Surrogate-model predictions

Formula; Theory; Remark; Work per unit area to separate the interface into two free surfaces [J/m2]
α-W(100) on HfRu(110); ML-r2SCAN+rVV10; -; 5.28
LaBi(100) on LiH(100); ML-r2SCAN+rVV10; this method failed a lab check: work of separation; 0.4
K₂PtCl₄(001) on ferroelectric orthorhombic HfO₂(100); ML-r2SCAN+rVV10; -; 0.28
Pm-3m ScPd3(100) on P4/mmm FeNi(101); ML-r2SCAN+rVV10; -; 3.59
Pt(100) on PtAl(110); ML-r2SCAN+rVV10; -; 4.35
I-4 Zr3Te(110) on R-3 CaSnO3(10-14); ML-r2SCAN+rVV10; this method failed a lab check: work of separation; 2.85
Ti₂AlC(0001) on B₆As(011̄2); ML-r2SCAN+rVV10; this method failed a lab check: work of separation; 4.99
Nb₃B₄(001) on Hf₃Ge₂(100); ML-r2SCAN+rVV10; -; 4.14